These calculated values have been blurred a little, so none is exact

α-aluminum(III) oxide, carbon incorporated on the oxygen sublattice complexed with fluorine incorporated on the oxygen sublattice (CO–FO) / approximate HSE06 (remark: C_O–F_O(-1) has rearranged away from the named sites) / ε(0/−1) − E<sub>v</sub> 5 eV
monoclinic HfO2 [P21/c], N on O's site next to interstitial Cu / approximate HSE06 (remark: the host may rearrange around N_O–Cu_i(+6); N_O–Cu_i(+6) may not be converged; N_O–Cu_i(+5) may not be converged) / ε(+6/+5) − E<sub>v</sub> 0.48 eV